Machine-learning estimates for materials that may not exist:

Crystal, Space group, System, Method, Remark, Result
ordered Mg₀.₂₅Hg₀.₅Cd₀.₂₅Te, I4̄2m, F_Te, ML-HSE06, further charges may be stable, trap level Et − Ev (1+/0) 1.0 eV
Al2GaOF7, P21, -, ML-r2SCAN, -, me* 0.6 m_e
monolayer WSSe (S side down) on HfSiS, -, -, ML-r2SCAN+rVV10 with HSE06 band edges, this method failed a lab check, Ec − EF at the interface 0.8 eV
BaS(100) on top of Cu₂GeTe₃(010), -, -, ML-r2SCAN+rVV10, this method failed a lab check, separation work 0.4 J/m2
Fe₃Al₁₀, Im3̄m, -, ML-r2SCAN, -, average linear thermal expansion coefficient at 300 K 11 ppm/K
amorphous SiO₂/HfO₂ gate stack with 50% Ac–50% Tm oxide dipole layer, -, -, ML-r2SCAN, a learned potential made the glass; this method failed a lab check; the HfO2 is largely crystalline, threshold voltage shift -0.43 V
NpPaSn₈S₁₄, P3m1, -, ML-r2SCAN, -, ρ(300 K) 187 μΩ cm
Ag2CdO4, I41/a, In on O's site, ML-HSE06, further charges may be stable, trap level Et − Ev (1+/0) 1.7 eV
PbGeO₄, P2₁2₁2, -, ML-r2SCAN+rVV10, -, estimated electronic band gap 0.4 eV
amorphous Al40Ti26Si20Y14 oxynitride with 50% N, -, -, ML-r2SCAN+rVV10, a learned potential made the glass, formation energy -2.3 eV atom⁻¹
Fm-3m LaN(100) on Pa-3 ZnSe2(100), -, -, ML-r2SCAN+rVV10 with HSE06 band edges, -, Ev(LaN) - Ev(ZnSe₂) 0.4 eV
ordered Mg₀.₅Cd₀.₅Te, P2₁, "(001) face, from the bulk band edges", ML-HSE06, -, ionization energy 6.1 eV
amorphous Ga₀.₄₉Si₀.₄₁Hf₀.₁Ox, -, -, ML-r2SCAN+rVV10, a learned potential made the glass, formation energy -2.6 eV atom⁻¹
Zr(0001) contact to ZnSnF₆(011̄2), -, -, ML-r2SCAN+rVV10 with HSE06 band edges, this method failed a lab check, Ec − EF at the interface 0.2 eV
Rb₄SiNi₂F₁₂, Imm2, -, ML-r2SCAN+U, -, formation energy per atom -3.0 eV atom⁻¹
amorphous Ta64Ti28Zr8 oxide, -, -, ML-r2SCAN+rVV10, a learned potential made the glass, Young's modulus E 100 GPa
Sm₂WO₆, Pmn2₁, "V_O, growth conditions giving the lowest defect formation energy", ML-r2SCAN with HSE06 band edges, further charges may be stable, formation energy with the Fermi level at midgap -1.0 eV
AgMg(110) on LiYF4(112) (scheelite structure), -, -, ML-r2SCAN+rVV10, this method failed a lab check, ideal work of separation (W_sep) 0.6 J/m2
C₂₀H₁₂LiBr₃O₃, P1̄, -, ML-r2SCAN+rVV10, -, estimated electronic band gap 2.6 eV
LiAcBiH, P3m1, V_H, ML-HSE06, further charges may be stable, trap level Et − Ev (0/1−) 1.2 eV
Pr₂ZnS₄, Pnma, Zn_S, ML-r2SCAN with HSE06 band edges, further charges may be stable; 4f levels left out, trap level Et − Ev (0/1−) 3.0 eV
"amorphous Si-La-O-N (cation ratio Si:La = 71:29, N/(N+O) = 0.26)", -, -, ML-r2SCAN+rVV10, a learned potential made the glass, formation energy -2.7 eV atom⁻¹
Cu₂MnSiTe₄, Pmn2₁, Hᵢ, "an ML model of the study of a defect (r2SCAN, against HSE06's band edges)", further charges may be stable, "formation energy of the defect with the Fermi level at mid-gap, under growth conditions that favour it 1.3 eV"
amorphous Zn₀.₄₃W₀.₂₉Ge₀.₂₈Ox, -, -, ML-r2SCAN with HSE06's shift, a learned potential made the glass; this method failed a lab check, estimated E_Tauc 4.2 eV